Task: estimate the ML-PBEsol result for Nb2Fe [I4/mmm].
Answer: bulk modulus 197 GPa